Estimates for ideal, clean interfaces

| crystal | functional | remark | work of separation [J/m²] |
|---|---|---|---|
| P4/mmm titanium aluminide (110)/Im-3m niobium(111) interface | ML-predicted r²SCAN+rVV10 | - | 3.39 |
| Pnma nickel monosilicide (001)/P-31m cadmium metaarsenate (10-10) interface | ML-predicted r²SCAN+rVV10 | this method failed a lab check: work of separation | 3.58 |
| P-3m1 silver subfluoride (10-10)/Fm-3m strontium fluoride (111) interface | ML-predicted r²SCAN+rVV10 | this method failed a lab check: work of separation | 0.54 |
| Pm-3m strontium titanate (100)/P63/mmc lithium arsenide (10-11) interface | ML-predicted r²SCAN+rVV10 | - | 1.51 |